{"compound": "Pt2Ni2V", "space_group": "#12", "method": "ML-r2SCAN", "rigidity modulus [GPa]": 98}
{"compound": "DyTa28Au2S5", "space_group": "I222", "method": "ML-r2SCAN", "rigidity modulus [GPa]": 82}
{"compound": "Nb5Ge3B", "space_group": "#25", "method": "ML-r2SCAN", "rigidity modulus [GPa]": 117}
{"compound": "Ag10ScY", "space_group": "#47", "method": "ML-r2SCAN", "rigidity modulus [GPa]": 27}
{"compound": "BiMgSrF", "space_group": "#129", "method": "ML-r2SCAN+rVV10", "rigidity modulus [GPa]": 25}
{"compound": "Co6V3Ti8Ta", "space_group": "#164", "method": "ML-r2SCAN", "rigidity modulus [GPa]": 76}
{"compound": "Au4Zn5Hf4", "space_group": "#1", "method": "ML-PBEsol", "rigidity modulus [GPa]": 48}
{"compound": "TaLaB4", "space_group": "#191", "method": "ML-r2SCAN", "rigidity modulus [GPa]": 190}